Approximate values from a learned model for known or invented materials (not simulated directly):

[ML-r2SCAN+SOC] CsTbMo2O8 [No. 49]: α (VB spin splitting) = 0.0000 eV Å